formula & symmetry & functional & effective mass of electrons [m0] \\
\hline
HfNpO2(SbO3)2 & Ibam & ML-r²SCAN+rVV10 & 10.8 \\